| Formula | Space group | Method | Remark | net magnetic moment μ [μ_B/atom] |
|---|---|---|---|---|
| orthorhombic Al1 C4 La3 | Pmn21 | ML-r2SCAN | - | 0.000 |
| Yb3Hf2B12As2Os5 | Pbam | ML-r2SCAN | - | 0.000 |
| Sr4Ca2SnGe2 | Amm2 | ML-r2SCAN | - | 0.001 |
| monoclinic H6 K3 Sc1 | P21/c | ML-HSE06 | - | 0.000 |
| monoclinic Cl12 Li6 Mg2 Sr1 | C2/c | ML-r2SCAN+rVV10 | - | 0.000 |
| orthorhombic In1 Ni2 Sm2 | Cmmm | ML-r2SCAN+rVV10 | 4f moments left out | 0.000 |
| trigonal Ca4 Ir3 Ni5 Si3 | P-31m | ML-r2SCAN | - | 0.001 |
| orthorhombic Ac2 In1 N3 | Pnma | ML-r2SCAN | - | 0.000 |